Machine-learning estimates, not calculations

| formula | functional | work of separation [J/m²] |
|---|---|---|
| P63/mmc MoSe2(0001) on P63/mmc MgMoN2(10-12) | ML-predicted r2SCAN+rVV10 | 0.35 |